H-terminated diamond(100)–W2B interface | ML-r2SCAN meta-GGA | interfacial energy γ 3.54 J m-2
La2ScSi (lanthanum scandium silicide) [Pmmn, orthorhombic] | ML-r²SCAN+rVV10 | unscreened plasma frequency 2.22 eV
Ba6Sr4V6O25 (barium strontium vanadium oxide) [P1, triclinic] | ML-r2SCAN meta-GGA | low-frequency dielectric constant 15.5
TiAs2 (titanium arsenide) [Pnnm, orthorhombic], (100) surface plane | ML-RPBE | adsorption energy of atomic hydrogen at the GGA-RPBE level 0.06 eV
monolayer phosphorene on Cr(110) | ML-r²SCAN+rVV10 with HSE06 band edges (remark: this method failed a lab check) | n-type Schottky barrier height 0.63 eV
NiAl(110) on B2O3(01−11) (trigonal boria structure) | ML-r²SCAN+rVV10 with HSE06 band edges | n-type Schottky barrier height 3.33 eV
As2S3 (2L) | ML-r²SCAN+rVV10 (remark: this method failed a lab check) | separation work 0.261 J m-2
Nb2MnGe3 (niobium manganese germanide) [C2/m, monoclinic] | ML-r2SCAN meta-GGA | modulus of rigidity 78 GPa
Nb6C5 on InGaP2(001) | ML-r2SCAN meta-GGA | interfacial energy γ 0.73 J m-2
Ta–Si–N glass (68 at.% Ta, 6 at.% Si and 26 at.% N, density 2.312 g/cm³) | ML-r²SCAN+rVV10 (remark: a learned potential made the glass) | Young modulus 235 GPa
monolayer GaTe on Ir(100) | ML-r²SCAN+rVV10 with HSE06 band edges (remark: this method failed a lab check) | n-type Schottky barrier height 0.92 eV
VOF [Pmmn, orthorhombic] | ML-r²SCAN+U+rVV10 | effective hole mass 5.2 mₑ